Source of all values: a machine-learned model estimating the named method's output, not calculations or measurements. Some random noise has been added.

The ML-predicted HSE functional places the E_bind (neutral defects, isolated defects minus complex) for the Br_O–Sc_Mg pair in MgO (#225) at 0.2 eV.
The interfacial work of separation for the cobalt(0001)/tantalum(V) nitride (011) junction incorporating an amount of C equivalent to 1/4 ML (remark: not checked against measurements), according to ML-predicted r²SCAN, is 1.9 J m⁻².
ML-predicted r²SCAN puts the segregation energy per atom (most stable interface position minus a position inside the semiconductor) for N at an interstitial site at the interface between cobalt aluminide and silicon(100) (remark: an idealized interface) at -3.4 eV.
The table lists the ML-predicted r²SCAN segregation energy (negative when the best interface site is more stable than a site inside the semiconductor) for C substituting for Ge at the Ca$_5$Ge$_3$/germanium(100) interface (remark: an idealized interface) as about 0.2 eV.
The ML-predicted r²SCAN functional places the best-site segregation energy for B on the Si sublattice at the buried interface of tantalum digermanide-covered silicon(110) (remark: an idealized interface) at about -0.6 eV.
The ML-predicted HSE number for the binding energy (positive if they attract) (between neutral defects) of a vanadium-on-germanium substitution adjacent to a sulfur-on-germanium substitution in zinc-blende Si0.5Ge0.5 (F-43m, ordered alloy) is 1.1 eV.
The table lists the ML-predicted r2SCAN+rVV10 work of separation (relaxed, with the impurity staying on whichever surface gives the lower energy) for an interface holding S at 1.17 monolayer coverage between tin(100) and corundum-type alumina(0001) (remark: this method failed a lab check: a work of adhesion's change between two substrates) as about 0.5 J m⁻².
The predicted minimum segregation energy (interface minus semiconductor interior, at the most favourable site) for one B atom in an interstitial position at an interface site in the NbCrN/silicon(100) stack (remark: an idealized interface), using ML-predicted r²SCAN, is -3.25 eV.
When the tin(100)/molybdenum dioxide (-101) junction incorporating C at a dose of 7.4e14 cm^-2 (remark: not checked against measurements) is treated with ML-predicted r²SCAN, the relaxed work of separation is 0.3 J m⁻².
Using ML-predicted HSE, we find that the binding energy (neutral pair from neutral constituents, energy cost of separating the pair) for a lanthanum vacancy adjacent to a substitutional tin impurity at the lanthanum site in rhombohedral perovskite AlLaO₃ is 2.8 eV.
For an overlayer of bismuth(0001) on nickel monosilicide (011) with 1.71 ML of C at the buried interface (remark: not checked against measurements), we find the ML-predicted r²SCAN film-substrate work of separation (including relaxation, with the impurity remaining on the surface where it is more stable) to be 0.0 J m⁻².
